Surrogate-model predictions for materials that may not exist (not first-principles results).

Calculations on the (010) surface of Ag2SiSe3 (Cc) (from the bulk band edges) with ML-r2SCAN meta-GGA yield an ionisation energy of 5.64 eV.